formula	space group	method	E$_{f}$ [eV/atom]
MoTiZr	No. 129	ML-r2SCAN	-0.01